Output of a DFT surrogate for possibly hypothetical materials:

With ML-r²SCAN, we obtain for Y2Pd3Mg3 (space group R32) a min. plasma freq. of 3.2 eV.

With ML-r²SCAN, we obtain for Pt5GeBi (space group P4/mmm) a min. plasma freq. of 3.4 eV.

Calculations on Sc6Zn6Ni2As3Au (space group C2) with ML-r²SCAN yield a min. plasma freq. of 1.6 eV.

Calculations on NbPdPtGa (space group P4mm) with ML-r²SCAN yield a min. plasma freq. of 4.8 eV.